Estimated by a model fitted to DFT

crystal, case, functional, remark, transition level below conduction band (-2/-4) [eV]
monoclinic HfO2, Sn replacing a Hf atom beside Fe replacing a Hf atom, surrogate HSE06, shallow levels aren't counted, 0.82